Surrogate-model predictions

Within estimated HSE06, the N interstitial next to a substitutional Pt atom in Si-I (remark: shallow levels aren't counted) is found to have a transition level above valence band (0/-1) of 0.69 eV.
Cl migration by the vacancy mechanism in MgO [Fm-3m] (rock-salt, on O's site, paired with a vacancy of O, charge +1) was studied in estimated HSE06, where its migration barrier equals 4.82 eV.
Within ML-predicted HSE06, a Zn-vacancy complex in diamond-cubic Ge [Fd-3m, cubic] (remark: shallow levels aren't counted) is found to have a transition level below conduction band (-1/-2) of 0.46 eV.
Within ML-predicted HSE06, a Lu substitutional on Ti next to a Li substitutional on Ti in antiferrodistortive SrTiO<sub>3</sub> is found to have a binding energy (positive if they attract) (Li_Ti(-1) + Lu_Ti(-1) + 2 h⁺ → Li_Ti–Lu_Ti(0)) of 0.49 eV.
Br<sub>i</sub> diffusion in cubic C [Fd-3m, cubic] (diamond-cubic, neutral charge state) was studied in ML-r²SCAN, where its migration barrier equals 5.01 eV.
The Co interstitial next to antisite B on the N sublattice in hexagonal BN was studied in ML-HSE06, where its binding energy (positive if they attract) (B_N(-1) + Co_i(+1) → B_N–Co_i(0)) equals 3.09 eV.
Ge<sub>i</sub> diffusion in cubic Y<sub>3</sub>Al<sub>5</sub>O<sub>12</sub> [Ia-3d, cubic] (garnet, 4+ charge state) was studied in ML-predicted HSE06, where its migration barrier equals 1.37 eV.
A vacancy on the Ti sublattice next to a Mn substitutional on Ti in anatase TiO<sub>2</sub> was studied in estimated HSE06, where its binding energy (positive if they attract) (Fermi level at mid-gap) equals 0.36 eV.
A Na substitutional on Si next to an Al substitutional on Si in quartz (SiO<sub>2</sub>) [P3<sub>2</sub>21, trigonal] was studied in ML-estimated HSE06 (remark: shallow levels aren't counted), where its transition level above valence band (0/-1) equals 2.24 eV.
The Co interstitial next to a vacancy on the O sublattice in bixbyite In<sub>2</sub>O<sub>3</sub> [Ia-3, cubic] was studied in estimated HSE06, where its binding energy (positive if they attract) (Fermi level at the host's own trapped hole's level) equals -1.82 eV.
Vanadium (V, which isn't a vacancy) on Si's site next to interstitial Co in 4H-SiC [P63mc] was studied in surrogate HSE06, where its binding energy (positive if they attract) (vanadium_Si(+1) + Co_i(+1) → vanadium_Si–Co_i(+2)) equals 0.35 eV.
Within ML-estimated HSE06, a Zr substitutional on Hf next to a Se substitutional on O in ferroelectric orthorhombic HfO<sub>2</sub> is found to have a binding energy (positive if they attract) (Se_O(+4) + Zr_Hf(0) → Se_O–Zr_Hf(+4)) of 0.08 eV.
Within estimated HSE06, Be on La's site next to Si on La's site in rhombohedral LaAlO3 [R-3c] (remark: shallow levels aren't counted) is found to have a transition level above valence band (-2/-4) of 5.21 eV.
The Fe interstitial next to a Ca substitutional on Ge in hexagonal GeO<sub>2</sub> was studied in ML-estimated HSE06 (remark: shallow levels aren't counted), where its transition level above valence band (-1/-2) equals 5.4 eV.
C on N's site next to Fe on Al's site in wurtzite AlN [P63mc] was studied in ML-HSE06 (remark: shallow levels aren't counted), where its transition level above valence band (0/-1) equals 2.21 eV.
Sn migration by the interstitial mechanism in WSe2 [P63/mmc] (bulk 2H, charge 0) was studied in surrogate r²SCAN, where its migration barrier equals 1.25 eV.
Within ML-HSE06, the Co interstitial next to a S substitutional on O in cubic Sc<sub>2</sub>O<sub>3</sub> [Ia-3, cubic] (remark: shallow levels aren't counted) is found to have a transition level above valence band (+1/0) of 4.7 eV.
Within estimated HSE06, the Li interstitial next to a Zr substitutional on Si in β-Si<sub>3</sub>N<sub>4</sub> [P6<sub>3</sub>/m, hexagonal] is found to have a binding energy (positive if they attract) (Zr_Si(-2) + Li_i(-1) → Zr_Si–Li_i(-3)) of 0.29 eV.
Within ML-estimated HSE06, a Zn substitutional on Zr next to a Ba substitutional on Zr in m-ZrO<sub>2</sub> (remark: shallow levels aren't counted) is found to have a transition level above valence band (0/-2) of 1.23 eV.
Within surrogate r²SCAN, Fe<sub>i</sub> diffusion in rhombohedral Al<sub>2</sub>O<sub>3</sub> [R-3c, rhombohedral] (corundum, 1+ charge state) is found to have a migration barrier of 2.74 eV.
An O substitutional on S next to a Ge substitutional on Mo in molybdenite (MoS<sub>2</sub>) [P6<sub>3</sub>/mmc, hexagonal] was studied in ML-estimated HSE06 (remark: shallow levels aren't counted), where its transition level above valence band (0/-1) equals 0.23 eV.
Within ML-HSE06, a P substitutional on Si next to a Ga substitutional on Si in zircon-type HfSiO<sub>4</sub> is found to have a binding energy (positive if they attract) (Fermi level at the conduction band's bottom) of -1.41 eV.
Within surrogate HSE06, S on Si's site next to a vacancy of Ge in zinc-blende SiGe [F-43m] (an ordered alloy) is found to have a binding energy (positive if they attract) (S_Si(+1) + v_Ge(0) → S_Si–v_Ge(+1)) of 2.03 eV.
Within ML-predicted r²SCAN, Cr migration by the interstitial mechanism in Ga2O3 [C2/m] (β-phase, charge +2) is found to have a migration barrier of 0.53 eV.